Please note that all values here are machine-learned estimates of the indicated method's results, not actual calculations or measurements. Some random noise has been added.

Using ML-predicted r2SCAN+rVV10, we find that the relaxed separation work for a layer of Pd (111) on a substrate of Ta₂O₅ (100) with 1/3 ML of boron sandwiched between them (remark: this method failed a lab check: a work of adhesion's change between two substrates) is 1.8 J/m².
The entry for Ti-terminated Ti₃AlC₂ (0001) coated with TiN (001), with a sheet density of 3.1e14 oxygen atoms per cm² at the boundary (remark: not checked against measurements) records the ML-predicted r²SCAN relaxed work of separation (cost per unit area of detaching the film, with the impurity on the more favourable face) as about 1.3 J/m².
For a layer of Pd (001) on a substrate of C-terminated WC (0001) with an amount of carbon equivalent to 0.83 ML sandwiched between them (remark: not checked against measurements), the relaxed separation work (lower of the values for leaving the impurity on the film or on the substrate) at the ML-predicted r²SCAN level of theory is 3.24 J/m².
Turning to the Al (111)/Hf-terminated HfB₂ (0001) interface with silicon at a coverage of 0.44 ML (remark: not checked against measurements), the ML-predicted r²SCAN separation energy per unit area (after relaxation, impurity kept on the side that minimizes the energy) amounts to 2.0 J/m².
Evaluating the interfacial work of separation (both surfaces relaxed, impurity retained by the one that binds it more strongly) for a layer of La (111) on a substrate of B-terminated Ta₂B (001) with 1.75 ML of chlorine sandwiched between them (remark: not checked against measurements) with ML-predicted r²SCAN gives 1.8 J/m².
The relaxed separation energy per unit area that ML-predicted r2SCAN+rVV10 assigns to an interface holding a sheet density of 1.4e15 boron atoms per cm² between Au (111) and Ta₂Si (112) (remark: this method has passed no lab check, and failed one on pairs that react) is 2.3 J/m².
For the work of adhesion (energy per area to part the interface into relaxed surfaces, leaving the impurity where the energy is lower) for Re (0001)/MgO (110) with 1/3 ML of zirconium between film and substrate (remark: this method failed a lab check: a work of adhesion's change between two substrates), the ML-predicted r2SCAN+rVV10 value is 2.45 J/m².
We report the ML-predicted r2SCAN+rVV10 work of separation (relaxed separated slabs minus the joined interface, per unit area, with the impurity on its preferred side) for the In (101)/N-terminated tungsten carbide-type TaN (0001) junction incorporating 6.0 nitrogen atoms per square nanometre (remark: this method has passed no lab check, and failed one on pairs that react) as 1.83 J/m².
The relaxed work of separation (impurity left on the energetically preferred surface) that ML-predicted r²SCAN assigns to the RuAl (110)/Mo₂C (111) interface after the addition of 4.1e14 atoms/cm² of fluorine (remark: not checked against measurements) is 1.7 J/m².
For an overlayer of Zn (0001) on TaB (111) with a sheet density of 8.6e14 boron atoms per cm² at the buried interface (remark: not checked against measurements), the relaxed film-substrate work of separation at the ML-predicted r²SCAN level of theory is 1.93 J/m².
For Pb (111) on La₂SiO₅ (100) with fluorine at a dose of 1.3e15 cm^-2 between them (remark: not checked against measurements), ML-predicted r²SCAN gives the interfacial work of separation (both surfaces relaxed, impurity retained by the one that binds it more strongly) as 1.07 J/m².
Q: What is the ML-predicted r²SCAN interfacial work of separation (both surfaces relaxed, impurity retained by the one that binds it more strongly) for Ba (110) on TiC (110) with sulfur at 3.8 atoms per nm² between them (remark: not checked against measurements)? A: 2.0 J/m².
